These calculated values have been blurred a little, so none is exact

{"formula": "4H-SiC", "sg": "P63mc", "case": "O_C-F_i complex", "xc": "approximate HSE06", "association energy for O_C(+2) + F_i(-1) → O_C–F_i(+1) [eV]": 3.01}
{"formula": "hexagonal GaN", "case": "N interstitial beside Al on the Ga site", "xc": "approximate HSE06", "complex binding energy for total charge +1 [eV]": 0.41}
{"formula": "HfO2", "sg": "P21/c", "case": "interstitial Pd diffusion, monoclinic, charge +2", "xc": "approximate r2SCAN", "migration barrier (within the (1 0 0) plane) [eV]": 3.77}
{"formula": "HfZrO4", "sg": "Pc", "case": "H_int^+1, ordered ferroelectric", "xc": "approximate r2SCAN", "energy barrier for diffusion (excluding formation) (within the (0 1 0) plane) [eV]": 0.5}
{"formula": "diamond-cubic Ge", "case": "B_Ge-H_i complex", "xc": "approximate HSE06", "remark": "at or just beyond a band edge in HSE06", "0/-2 level below the conduction band minimum [eV]": 0.5}